Output of a DFT surrogate for possibly hypothetical materials (not calculations):

The Ni_Bi–Bi_Ni double antisite in Ni-Bi compound Ni3Bi [I-4, #82] (charge: 0) was studied in ML-DFT-r2SCAN, where its antisite pair formation energy (nearby sites) equals 1.9 eV.
The As_Te–Te_As double antisite in Cs5As4Te [Immm, #71] (charge: 0) was studied in ML-DFT-r2SCAN, where its antisite pair formation energy (nearby sites) equals 0.9 eV.